# ML estimates for known or invented materials (not first-principles results)

Q: What does ML-HSE06 give for KNiIrCl6 [P312]?
A: The estimated band gap with spin-orbit coupling is 3.4 eV.

Q: What does ML-HSE06 give for Cs6LaYAs4O16 [P-1, triclinic]?
A: The estimated band gap with spin-orbit coupling is 5.6 eV.

Task: estimate the ML-r²SCAN result for Tb2Ag3BiS6 [P1, triclinic] (remark: 4f levels left out).
Answer: estimated band gap with spin-orbit coupling 1.0 eV

Q: What does ML-HSE06 give for AcHBrF [R3m, rhombohedral]?
A: The estimated band gap with spin-orbit coupling is 5.5 eV.

Task: estimate the ML-r²SCAN result for Y2FeRh [P4/mmm].
Answer: estimated band gap with spin-orbit coupling 0.0 eV

Task: estimate the ML-r²SCAN result for Al11Cu14Ag [Cc, monoclinic].
Answer: estimated band gap with spin-orbit coupling 0.0 eV

Task: estimate the ML-r²SCAN result for Sc6GaSn2 [P-62m, hexagonal].
Answer: estimated band gap with spin-orbit coupling 0.0 eV

Task: estimate the ML-HSE06 result for Y2HfN2Se2 [I41/acd, tetragonal].
Answer: estimated band gap with spin-orbit coupling 1.9 eV

Task: estimate the ML-r²SCAN result for Y3In2Cu3Sn [Cm].
Answer: estimated band gap with spin-orbit coupling 0.0 eV

Q: What does ML-HSE06 give for Rb2In2GeSe6 [Cc, monoclinic]?
A: The estimated band gap with spin-orbit coupling is 2.5 eV.

Q: What does ML-r²SCAN give for Au6In5 [Cmmm, orthorhombic]?
A: The estimated band gap with spin-orbit coupling is 0.0 eV.

Q: What does ML-HSE06 give for Ag2In2GeSe6 [Cc, monoclinic]?
A: The estimated band gap with spin-orbit coupling is 1.4 eV.

Q: What does ML-r2SCAN+rVV10 give for K2HfIBr5 [I4mm, tetragonal]?
A: The estimated band gap with spin-orbit coupling is 2.7 eV.

Q: What does ML-r²SCAN give for Y2RuCu2 [C2/c, monoclinic]?
A: The estimated band gap with spin-orbit coupling is 0.0 eV.

Task: estimate the ML-HSE06 result for ScHFCl [R3m, rhombohedral].
Answer: estimated band gap with spin-orbit coupling 4.5 eV

Task: estimate the ML-HSE06 result for KPN2 [C2/c, monoclinic].
Answer: estimated band gap with spin-orbit coupling 5.0 eV

Task: estimate the ML-r²SCAN result for CaBe2Ge2-type SrPt2As2.
Answer: estimated band gap with spin-orbit coupling 0.0 eV

Task: estimate the ML-r²SCAN result for Ti3AgPd6Pt6Rh2 [P-4m2, tetragonal].
Answer: estimated band gap with spin-orbit coupling 0.0 eV

Q: What does ML-r²SCAN give for ScV4Nb5 [Pmma, orthorhombic]?
A: The estimated band gap with spin-orbit coupling is 0.0 eV.

Q: What does ML-r2SCAN+U give for RbNa2VO4 [P21/m, monoclinic]?
A: The estimated band gap with spin-orbit coupling is 4.4 eV.

Task: estimate the ML-HSE06 result for C18H36B20Ir2 [C2/m, monoclinic].
Answer: estimated band gap with spin-orbit coupling 2.4 eV

Q: What does ML-r²SCAN give for Al4InGa3Co6 [Pnma, orthorhombic]?
A: The estimated band gap with spin-orbit coupling is 0.0 eV.

Task: estimate the ML-r²SCAN result for Nb2ZrAlN [P4/mmm, tetragonal].
Answer: estimated band gap with spin-orbit coupling 0.0 eV

Task: estimate the ML-r²SCAN result for Pt2FeSb [Pmmm, orthorhombic].
Answer: estimated band gap with spin-orbit coupling 0.0 eV

Q: What does ML-HSEsol give for Mg11Zn6SnSe6S12 [P1, triclinic]?
A: The estimated band gap with spin-orbit coupling is 2.4 eV.

Q: What does ML-r²SCAN give for Ta6AlP [Pm-3, cubic]?
A: The estimated band gap with spin-orbit coupling is 0.0 eV.

Q: What does ML-HSE06 give for B2Sb2SO9 [P-1]?
A: The estimated band gap with spin-orbit coupling is 5.1 eV.

Q: What does ML-r2SCAN+rVV10 give for Br2SnCl6 [Fm-3m, cubic]?
A: The estimated band gap with spin-orbit coupling is 2.0 eV.

Task: estimate the ML-r2SCAN+rVV10 result for Bi10Br3 [R-3m].
Answer: estimated band gap with spin-orbit coupling 0.0 eV

Q: What does ML-HSE06 give for AuNbF6 [R-3, rhombohedral]?
A: The estimated band gap with spin-orbit coupling is 3.1 eV.

Task: estimate the ML-HSE06 result for Cs3LiCa2Zn2P10 [P63/mmc, hexagonal].
Answer: estimated band gap with spin-orbit coupling 1.5 eV

Task: estimate the ML-HSE06 result for Nb2PS10 [P21212].
Answer: estimated band gap with spin-orbit coupling 2.3 eV